# Approximate values from a learned model for materials that may not exist (not calculations)

With ML-r2SCAN, we obtain for Zn4AgGe4 [I4/mmm] a states at Fermi level of 0.321 per eV per atom.
With ML-r²SCAN shifted to the HSE06 gap, we obtain for AgOCaF [P212121] a birefringence at 589 nm of 0.039.